Neural-network predictions for possibly hypothetical materials (not simulated directly)

[ML-r2SCAN+rVV10] cubic BAs(111)B on orthorhombic Co2Si(100) (remark: this method failed a lab check): interfacial work of separation = 4.16 J m⁻²
[ML-r2SCAN+rVV10] orthorhombic Sr2Nb2O7(010) on cubic NaBr(100) (remark: this method failed a lab check): interfacial work of separation = 0.48 J m⁻²
[ML-r2SCAN+rVV10] Fd-3m NdMg2(110) on Pnnm RuP2(010) (remark: this method failed a lab check): interfacial work of separation = 2.64 J m⁻²
[ML-r2SCAN+rVV10] cubic Ca3SnO(100) on hexagonal GaS(0001) (remark: this method failed a lab check): interfacial work of separation = 0.56 J m⁻²
[ML-r2SCAN+rVV10] cubic TlCl(110) on trigonal HfS2(0001) (remark: this method failed a lab check): interfacial work of separation = 0.26 J m⁻²
[ML-r2SCAN+rVV10] Pm-3m FeRh(110) on F-43m GaAs(110) (remark: this method failed a lab check): interfacial work of separation = 2.27 J m⁻²
[ML-r2SCAN+rVV10] Fm-3m SnF3(100) on I-42m V3S(110) (remark: this method failed a lab check): interfacial work of separation = 1.47 J m⁻²
[ML-r2SCAN+rVV10] tetragonal Ba4Sb2O(001) on tetragonal MnAl(001) (remark: this method failed a lab check): interfacial work of separation = 1.14 J m⁻²